Machine-learning estimates.

Task: estimate the ML-HSE06 hybrid DFT result for orthorhombic Si2N3H in Cmc2_1.
Answer: electronic permittivity 3.57

Q: What does ML-r²SCAN with HSE06's shift give for melt-quenched amorphous As13S12Sb34Se41 (remark: a learned potential made the glass; this method failed a lab check)?
A: The predicted Tauc gap is 1.35 eV.

Q: What does ML-r2SCAN meta-GGA give for monoclinic BaLa4Si3O13 in P2_1/m?
A: The bulk modulus is 108 GPa.

Q: What does ML-HSE06+SOC give for the ZnMgS (6.25% Zn)/Sn interface, coherently strained to (001)-oriented Si0.25Ge0.75 (remark: this method failed a lab check)?
A: The hole barrier from the first layer into the second is -2.41 eV.